Output of a DFT surrogate for materials that may not exist (not first-principles results)

La on amorphous SiO2
functional: ML-r2SCAN
remark: a learned potential made the glass
unrelaxed work of separation: 3.04 J/m²

Ga3Ag electrode on a-HfO2, with 7 interfacial O atoms per nm²
functional: ML-r2SCAN
remark: a learned potential made the glass
unrelaxed work of separation: 3.18 J/m²

Re3Al electrode on a-HfSiO4
functional: ML-r2SCAN
remark: a learned potential made the glass
unrelaxed work of separation: 1.47 J/m²

AlNb electrode on a-SiO2
functional: ML-r2SCAN
remark: a learned potential made the glass
unrelaxed work of separation: 0.96 J/m²

crystalline HfZrN2 on amorphous ZrO2
functional: ML-r2SCAN
remark: a learned potential made the glass
unrelaxed work of separation: 2.41 J/m²

Sr3Pd electrode on a-HfSiO4
functional: ML-r2SCAN
remark: a learned potential made the glass
unrelaxed work of separation: 2.30 J/m²

Y3Ti electrode on a-Al2O3
functional: ML-r2SCAN
remark: a learned potential made the glass
unrelaxed work of separation: 4.08 J/m²

CuPt electrode on a-ZrO2
functional: ML-r2SCAN
remark: a learned potential made the glass
unrelaxed work of separation: 1.57 J/m²

FeGa on amorphous ZrO2
functional: ML-r2SCAN
remark: a learned potential made the glass
unrelaxed work of separation: 0.87 J/m²

MoGa electrode on a-HfO2
functional: ML-r2SCAN
remark: a learned potential made the glass
unrelaxed work of separation: 0.97 J/m²

crystalline Ca on amorphous Al2O3
functional: ML-r2SCAN
remark: a learned potential made the glass
unrelaxed work of separation: 3.02 J/m²

Co3Mg electrode on a-HfSiO4
functional: ML-r2SCAN
remark: a learned potential made the glass
unrelaxed work of separation: 1.47 J/m²

crystalline Sc3Mo electrode on a-HfO2, with 2 interfacial O atoms per nm²
functional: ML-r2SCAN
remark: a learned potential made the glass
unrelaxed work of separation: 4.22 J/m²

La3Bi electrode on a-SiO2
functional: ML-r2SCAN
remark: a learned potential made the glass
unrelaxed work of separation: 2.36 J/m²

Sb3Ta electrode on a-Al2O3
functional: ML-r2SCAN
remark: a learned potential made the glass
unrelaxed work of separation: 0.23 J/m²

RhRe electrode on a-SiO2
functional: ML-r2SCAN
remark: a learned potential made the glass
unrelaxed work of separation: 0.71 J/m²